Estimated by a model fitted to DFT

| Crystal | Theory | W_sep [J/m^2] |
|---|---|---|
| P-6m2 MoP(10-11) grown on Fm-3m Pt(111) | surrogate r2SCAN+rVV10 | 4.19 |
| F-43m TaRuSb(110) grown on P2_1/m HfSe3(001) | surrogate r2SCAN+rVV10 | 1.43 |
| Fm-3m Ni(100) grown on P2_1/c Pt5Se4(001) | surrogate r2SCAN+rVV10 | 2.44 |
| Fm-3m Au(110) on Pm-3m NiAl(110) | surrogate r2SCAN+rVV10 | 3.06 |